a (001)-oriented TiCa surface (No. 123) was studied in ML-r2SCAN, where its E_ads(S) from r2SCAN equals -3.71 eV.